{"compound": "Be2Si2Sb3P(001)", "space_group": "C2, No. 5", "method": "ML-r2SCAN+rVV10", "VBM depth below vacuum [eV]": 4.79}
{"compound": "hafnium", "space_group": "P63/mmc, No. 194", "system": "dilute solid solution of gold", "method": "ML-r²SCAN", "enthalpy of solution from the pure element [eV]": -0.46}
{"compound": "Y16Cu2P8S7", "space_group": "R-3m", "system": "Cu migration by the vacancy mechanism, path: the easiest", "method": "ML-r2SCAN+rVV10 on a learned potential's paths", "Em [eV]": 1.85}
{"compound": "amorphous 51.5Y2O3-30.3HfO2-10.6PbO-7.6SiO2 (mol%)", "method": "ML-r2SCAN+rVV10", "remark": "a learned potential made the glass", "formation energy relative to the pure elements [eV per atom]": -3.65}
{"compound": "InGaAs2 covered by amorphous Y0.9Zr0.1O1.55", "method": "ML-r2SCAN with hybrid band edges", "remark": "a learned potential made the glass; this method failed a lab check", "conduction-band edge of the insulator above that of the semiconductor [eV]": 2.58}
{"compound": "ScLa3P4", "space_group": "P2/c, No. 13", "method": "ML-r2SCAN+rVV10", "intraband plasma frequency [eV]": 0.62}
{"compound": "Mn3Hf on an amorphous Al2O3 substrate, interfacial oxygen 4.5 nm⁻²", "method": "ML-r²SCAN", "remark": "a learned potential made the glass; this method failed a lab check", "EWF [eV]": 4.06}
{"compound": "NiSb deposited on BP(001)", "method": "ML-r²SCAN", "interfacial energy γ [J m-2]": 1.12}
{"compound": "amorphous 60.1SnO2-15.6In2O3-24.3MgO (mol%)", "method": "ML-r2SCAN+rVV10", "remark": "a learned potential made the glass", "formation energy relative to the pure elements [eV per atom]": -1.96}
{"compound": "amorphous 81HfO2-19SrO (mol%)", "method": "ML-r2SCAN+rVV10", "remark": "a learned potential made the glass", "E [GPa]": 123}
{"compound": "InSe(0001) (P63/mmc)/scheelite-type ZrGeO4(001)", "method": "ML-r2SCAN+rVV10 with HSE06 band edges", "valence-band edge of the film above that of the substrate [eV]": 3.11}
{"compound": "Ag(111) on La2SiO5(100) (X1 oxyorthosilicate structure)", "method": "ML-r2SCAN+rVV10 with HSE06 band edges", "n-SBH [eV]": 3.06}
{"compound": "InLi2", "space_group": "P6/mmm", "method": "ML-r²SCAN", "estimated bandgap energy [eV]": 0.00}
{"compound": "amorphous Mo86Co14", "method": "ML-r²SCAN", "remark": "a learned potential made the glass; the modulus is about 15% above a fully relaxed glass's", "E [GPa]": 167}
{"compound": "Ga(010) on CaMoO4(001) (scheelite structure)", "method": "ML-r2SCAN+rVV10", "remark": "this method failed a lab check", "ideal work of separation [J m-2]": 0.52}
{"compound": "P42/mnm MgF2(100) on P4mm BaTiO3(110)", "method": "ML-r2SCAN+rVV10 with HSE06 band edges", "valence-band edge of the film above that of the substrate [eV]": -3.29}